Task: estimate the ML-r2SCAN+rVV10 result for a film of P-3m1 CaMg2Bi2(0001) on R-3 SbI3(01-12) (remark: this method failed a lab check).
Answer: W_sep 0.43 J/m²

Q: What does ML-r2SCAN+rVV10 give for a (023)-oriented surface of CsNdMnTe3 (No. 63)?
A: The E_surf is 0.42 J/m².

Q: What does ML-r2SCAN give for VP2O6 (No. 15)?
A: The E_form is -2.37 eV per atom.

Task: estimate the ML-r2SCAN+rVV10 result for Th6NbTe3Se9 (No. 63).
Answer: intraband plasma frequency 1.26 eV

Task: estimate the ML-r2SCAN result for Nb4O5 (No. 45).
Answer: estimated electronic band gap 0.00 eV

Task: estimate the ML-HSE06 with spin–orbit coupling result for Si0.03125Ge0.96875/Si0.15625Ge0.84375 on MgS0.9375Se0.0625(110) (remark: this method failed a lab check).
Answer: barrier height for holes going from the first layer to the second layer 0.10 eV

Q: What does ML-r2SCAN+rVV10 give for MgCoGa2 (No. 8)?
A: The B0 is 91 GPa.

Q: What does an ML model of the study of a defect (r2SCAN, against HSE06's band edges) give for V on W's site in WN2 (P6422) (remark: further charges may be stable)?
A: The formation energy of the defect with the Fermi level at mid-gap, under growth conditions that favour it is 1.56 eV.

Task: estimate the ML-G0W0 with spin-orbit coupling result for Hf6Zr9Pb5O40 (P21).
Answer: estimated electronic band gap 3.34 eV

Task: estimate the ML-r2SCAN with HSE06's shift result for amorphous Si87Sr6B4Mo3 oxide (remark: a learned potential made the glass; this method failed a lab check).
Answer: estimated E_Tauc 5.30 eV

Task: estimate the ML-r2SCAN result for amorphous Si0.9Ca0.1O1.382N0.345 (remark: a learned potential made the glass).
Answer: static relative permittivity εr 5.65

Task: estimate the ML-PBEsol result for CeMnGe (No. 129).
Answer: estimated electronic band gap 0.00 eV

Q: What does ML-r2SCAN with HSE06 band edges give for the H_i defect in Rb3AuGe4 (No. 59) (in the growth that favours it most) (remark: further charges may be stable)?
A: The defect formation energy at mid-gap is 1.29 eV.

Task: estimate the ML model of a learned potential result for amorphous Ge21As16S63 (at.%).
Answer: density (d) 2.65 g/cm3

Q: What does ML-r2SCAN give for LiHgSn2P2 (No. 164)?
A: The shear modulus of elasticity is 14.6 GPa.

Q: What does ML-r2SCAN+rVV10 with HSE06 band edges give for Fm-3m Li2Te(110) on P-3m1 HfS2(0001)?
A: The barrier height for holes going from the film to the substrate is 1.30 eV.